Properties predicted by machine learning for known or invented materials

ML-r2SCAN+rVV10 predicts that Au1 Bi1 Cs1 Na1 [No. 164] has a mh* (ab plane) of 0.7 m₀.
ML-r2SCAN meta-GGA gives Cu1 Ir1 Sn2 [No. 164] a lowest plasmon frequency of 16 eV.
ML-r2SCAN and HSE06 gives O6 V2 Zn1 [No. 15] an electronic polarisability of 14 Å³ per formula unit.
ML-r2SCAN meta-GGA gives In2 Rh3 Sc3 [No. 47] a plasmonic quality factor −ε1/ε2 at 633 nm of 0.1.